NdNa3(CO2)3 — ML-estimated static dielectric constant: 6.9